Estimates, from a fitted model

For each compound: ML-estimated highest phonon frequency [cm⁻¹]; ML-estimated bulk modulus K [GPa]; ML-estimated formation enthalpy [eV/atom]; ML-estimated shear modulus [GPa]; ML-estimated T_m [K]
KMnNbO4 | 828 90 -2.57 39.1 1500
Ba2Li0.5Na0.5IO6 | 730 80 -2.09 44.2 1500
SrSe3 | 239 37 -1.15 21.6 1100
CeZrSi | 295 68 -0.71 38.5 1900
CeV2O7 | 967 53 -2.78 24.9 1300
EuHg2F7 | 480 73 -2.61 21.1 940
PdCl | 324 35 -0.47 11.6 720
SrTa2P2 | 382 100 -0.91 58 2200
SrMg2P2 | 317 55 -1.13 42.2 1800
rhombohedral Yb6TeO12 (space group R-3) | 703 160 -3.29 72 2400
Mg3Fe6Si2B6O25 | 1252 170 -2.47 78 1500
Sm2Mg6MnS11 | 382 67 -1.74 33.8 1600
NaTmO3 | 771 80 -2.60 40.1 1400
Pd0.04Rh2.96Sn2S2 | 362 120 -0.53 53 1300
K2Sm2Mn3O10 | 715 150 -2.55 83 1700
RbTa4Cl11 | 398 28 -1.58 14.4 970
CsCuF3 | 518 30 -2.37 16.4 960
Re2AlSi2 | 481 220 -0.40 127 2000
I3MgRb | 244 15 -1.48 7.2 740
Sm2.1Nd0.9IrO7 | 700 160 -2.92 63 2000
Ca2MgMoO6 | 803 140 -2.89 77 2100
VCO3 | 1407 130 -1.98 62 1400
BaEu4Se5 | 154 49 -2.31 27.8 1900
Sr(NH3)2Cl2 | 2673 26 -0.98 13.4 680
KEuSe2O6 | 827 40 -1.89 21.2 1000
AgCsSn2 | 190 18 -0.20 9.1 730
LuH2BrO2 | 2357 57 -2.17 30.3 1000
PrZnSi | 336 80 -0.71 57 1700
CuSb2 | 187 71 -0.03 31.8 760
LiAlGe2N4 | 841 160 -0.80 102 1800
BiCuMg | 206 57 -0.17 30.8 950
KRhMg2 | 313 24 -0.16 11.8 870